These calculated values have been blurred a little, so none is exact

When the nearest-neighbour pair of Be occupying one B site and the C-on-B substitution in cubic BN is calculated with approximate HSE06, the 0/-2 level relative to the VBM is 6.12 eV. We ran approximate HSE06 on a complex of Ti replacing a Si atom and a H atom at an interstitial site in β-Si3N4 [P63/m] and found that its 0/-1 level relative to the VBM is 3.08 eV. When N on O's site next to interstitial H in zircon-type HfSiO4 is calculated with approximate HSE06, the E(+2/0) − E_VBM is 0.95 eV. When a missing hafnium atom beside a Ti_Hf substitution in polar orthorhombic HfO2 is calculated with approximate HSE06 (remark: the host may rearrange around Ti_Hf–v_Hf(0); the host may rearrange around Ti_Hf–v_Hf(-1); Ti_Hf–v_Hf can rearrange into a lower defect), the ε(0/-1) referenced to the valence band edge is 2.07 eV. We ran approximate HSE06 on an O_i interstitial in α-quartz SiO2 and found that its thermodynamic -1/-2 level above the valence band is 4.8 eV. We ran approximate HSE06 on a hydrogen atom at an interstitial site beside a hydrogen atom at an interstitial site in C-type Sc2O3 and found that its ε(0/-2) above the valence band maximum is 4.19 eV.